Compound & Symmetry & Method & Birefringence Δn at long wavelengths \\
\hline
Tl₃AtBr₂ & Immm & ML-r²SCAN+rVV10 shifted to the HSE06 gap & 0.0098 \\
LaSb3O9 & Cmcm & ML-r²SCAN shifted to the HSE06 gap + spin-orbit coupling & 0.046 \\
CoNiO₂ & R3̄m & ML-r²SCAN+U shifted to the HSE06 gap & 0.0163 \\
dimercury diiodide & I4/mmm & ML-r²SCAN+rVV10 shifted to the HSE06 gap & 0.90 \\
WCa₂SrF₈ & R3̄m & ML-r²SCAN+U shifted to the HSE06 gap & 0.0092 \\
BeB₂O₄ & P1 & ML-r²SCAN shifted to the HSE06 gap & 0.0095 \\
SnLiRbSe₃ & C2/c & ML-r²SCAN+rVV10 shifted to the HSE06 gap & 0.152 \\
CsMnBi & P4/nmm & ML-r²SCAN+rVV10 shifted to the HSE06 gap & 0.204 \\